Surrogate-model predictions for real and hypothetical materials:

| Crystal | Symmetry | System | Functional | Remark | Result |
|---|---|---|---|---|---|
| (112) ZrPdSn surface | #62 | - | ML-r2SCAN+rVV10 | - | specific surface energy 1.71 J/m2 |
| TaVO2N2 | P21 | (100) surface | ML-r2SCAN | - | E_vac − E_VBM 7.02 eV |
| Na3TaSe4 | P-421c | (201) surface | an ML model of the study of adsorption in HSE06+D4 (starting from r2SCAN's structures) | - | adsorption energy ΔE_H calculated with HSE06+D4 0.87 eV |
| pyrochlore Nd₂Zr₂O₇ | - | - | ML-r2SCAN+U | - | bulk modulus B 172 GPa |
| In0.1875Al0.8125As/InP on In0.5Ga0.5As(001) | - | - | ML-HSE06+SOC | this method failed a lab check | electron barrier from the first layer into the second layer -0.48 eV |
| VTe₂/single-layer PtTe₂ junction | - | - | ML-r2SCAN+rVV10 | - | energy per unit area to separate the interface into unrelaxed slabs 0.30 J/m2 |
| Cs₃Bi₃ZrS₈ | #166 | - | ML-r2SCAN+rVV10 | - | ΔHf -1.13 eV/atom |
| ZnGeN₂ (010) (Pna2₁)/TbNiSb (110) (F4̄3m) | - | - | ML-r2SCAN+rVV10 | this method failed a lab check | interface separation energy 1.92 J/m2 |